| crystal | functional | density ρ [g/cc] |
|---|---|---|
| a-Si0.9Mg0.1O1.502N0.265 | an ML model of a learned potential | 2.4 |